Predictions of a model fitted to DFT for known or invented materials.

We ran ML-r2SCAN+rVV10 shifted to the HSE06 gap on triclinic C₁₃H₁₄AgClN₂O₄S₂ [#2] and found that its 589 nm birefringence is 0.32. We ran ML-r2SCAN shifted to the HSE06 gap on monoclinic Tl₂MnSn₂S₆ (thallium manganese tin sulfide) [#12] and found that its 589 nm birefringence is 0.32. When tetragonal Br₂Co₂Te [#119] is calculated with ML-r2SCAN+rVV10 shifted to the HSE06 gap, the 589 nm birefringence is 0.33. When orthorhombic cesium oxalate [#74] is calculated with ML-r2SCAN shifted to the HSE06 gap, the 589 nm birefringence is 0.145. We ran ML-r2SCAN+rVV10 shifted to the HSE06 gap on tetragonal RbTlIn₂Te₄ (rubidium thallium indium telluride) [#124] and found that its 589 nm birefringence is 0.47. When Rb8Mg7FeMo8Cl48 [P-31c] is calculated with ML-r2SCAN+U+rVV10 shifted to the HSE06 gap, the 589 nm birefringence is 0.0112. When tetragonal Na₂NiVSe₄ (sodium nickel vanadium selenide) [#111] is calculated with ML-r2SCAN+rVV10 shifted to the HSE06 gap, the 589 nm birefringence is 0.84. When orthorhombic GeRb₂S₄Zn [#70] is calculated with ML-r2SCAN+rVV10 shifted to the HSE06 gap, the 589 nm birefringence is 0.115. When Li2WS4 [I-42m] is calculated with ML-r2SCAN+rVV10 shifted to the HSE06 gap, the 589 nm birefringence is 0.047. When monoclinic C₁₀H₁₂MnN₂O₆ [#15] is calculated with ML-r2SCAN+rVV10 shifted to the HSE06 gap, the 589 nm birefringence is 0.187. We ran ML-r2SCAN shifted to the HSE06 gap on polar Dion–Jacobson phase CsNb₂NdO₇ and found that its 589 nm birefringence is 0.057. We ran ML-r2SCAN+rVV10 shifted to the HSE06 gap on triclinic C₁₀H₁₁ZnNbO₈ [#2] and found that its 589 nm birefringence is 0.28. When monoclinic HfK₂O₆Sb₂ [#12] is calculated with ML-r2SCAN shifted to the HSE06 gap, the 589 nm birefringence is 0.238. When tetragonal SrSnAs₂ (strontium tin arsenide) [#122] is calculated with an ML model of an independent-particle absorption spectrum (r2SCAN+rVV10, shifted to HSE06's gap), the 589 nm birefringence is 0.48. When monoclinic Ca₇Tc₄O₁₉ (calcium technetium oxide) [#12] is calculated with ML-r2SCAN shifted to the HSE06 gap, the 589 nm birefringence is 0.77. We ran ML-r2SCAN+rVV10 shifted to the HSE06 gap on monoclinic Al₂GeMgO₆ [#15] and found that its 589 nm birefringence is 0.042.